# Learned estimates of DFT results for materials that may not exist

[an ML model of a learned potential] amorphous Si86Sc14 oxide: density = 2.31 g/cm³